Note: every value here is a machine-learned estimate of the named method's result; none was calculated or measured. Some random noise has been added.

Q: What is the estimated r2SCAN work of separation (relaxed separated slabs minus the joined interface, per unit area, with the impurity on its preferred side) for rutile-type iridium oxide (110) covered first with 13.8 atoms of aluminum per square nanometre and then with platinum(111) (remark: not checked against measurements)? A: 3.14 J m-2.
At the estimated r2SCAN level, the relaxed adhesion energy (work per area to split the interface, minimized over which surface keeps the impurity) for nickel(111) on N-terminated ε-Fe2N-type ditantalum nitride (11$\bar{2}$1) with 12.7 atoms/nm² of hydrogen between them (remark: not checked against measurements) is about 1.6 J m-2.
Note on a layer of tantalum(110) on a substrate of ZrO2-terminated cubic perovskite-type barium zirconate (001) with 1.1e15 atoms/cm² of boron sandwiched between them (remark: this method failed a lab check: a work of adhesion's change between two substrates): relaxed work of separation with estimated r2SCAN+rVV10 is 1.63 J m-2.
The estimated r2SCAN+rVV10 functional places the relaxed adhesion energy (work per area to split the interface, minimized over which surface keeps the impurity) for rock salt-type titanium nitride (110) coated with niobium(110), with silicon at 0.18 monolayer coverage at the boundary (remark: this method has passed no lab check, and failed one on pairs that react) at about 3.75 J m-2.
Question: For rock salt-type potassium chloride (001) coated with iridium(111), with sulfur impurities at 9.3e14 cm⁻² at the boundary (remark: this method failed a lab check: a work of adhesion's change between two substrates), what is the interfacial work of separation in estimated r2SCAN+rVV10? Answer: 0.26 J m-2.
The estimated r2SCAN+rVV10 data give the work of adhesion (energy per area to part the interface into relaxed surfaces, leaving the impurity where the energy is lower) for indium(101) in contact with rock salt-type zirconium carbide (110) across an interface containing 2.7e14 atoms/cm² of sulfur (remark: this method has passed no lab check, and failed one on pairs that react) as 2.0 J m-2.
Density functional theory with estimated r2SCAN+rVV10 puts the relaxed separation work for CuPd(110) on delafossite-type PdCoO$_{2}$(01$\bar{1}$2) with 7.7e14 atoms/cm² of fluorine where the two meet (remark: this method has passed no lab check, and failed one on pairs that react) at 1.8 J m-2.
What does estimated r2SCAN give for the film-substrate work of separation (including relaxation, with the impurity remaining on the surface where it is more stable) of the vanadium(110)/titanium dioxide (100) (rutile type) interface with 8.6 atoms of aluminum per square nanometre (remark: not checked against measurements)? about 1.5 J m-2.
We report the estimated r2SCAN+rVV10 relaxed work of separation for aluminum(001) on Ti-terminated aluminium diboride-type titanium diboride (0001) with 0.83 ML of chlorine where the two meet (remark: this method has passed no lab check, and failed one on pairs that react) as 0.40 J m-2.
The estimated r2SCAN relaxed work of adhesion for the tin(100)/alumina(100) (β-gallia type) stack with titanium at an areal density of 8.2 nm^-2 between the layers (remark: not checked against measurements) is 0.4 J m-2.
According to estimated r2SCAN+rVV10, the work of separation after relaxation for a layer of chromium(110) on a substrate of orthorhombic perovskite-type lanthanum scandate (100) with 4.4 atoms of sulfur per square nanometre sandwiched between them (remark: this method failed a lab check: a work of adhesion's change between two substrates) equals 1.2 J m-2.
If estimated r2SCAN+rVV10 is used for the copper(111)-on-N-terminated tantalum nitride (10$\bar{1}$2) (tungsten carbide type) interface carrying chlorine at 0.40 monolayer coverage (remark: this method has passed no lab check, and failed one on pairs that react), the resulting relaxed work of separation is about 0.5 J m-2.
With exchange and correlation described by estimated r2SCAN, the interfacial work of separation (both surfaces relaxed, impurity retained by the one that binds it more strongly) for the palladium(111)/α-MoB-type molybdenum monoboride (112) junction incorporating a sheet density of 2.6e14 titanium atoms per cm² (remark: not checked against measurements) is 3.0 J m-2.
For the work of separation (relaxed separated slabs minus the joined interface, per unit area, with the impurity on its preferred side) of nickel(001) deposited over hydrogen at 1/3 monolayer coverage on β-NaFeO2-type lithium gallate (010) (remark: not checked against measurements), estimated r2SCAN yields 1.3 J m-2.
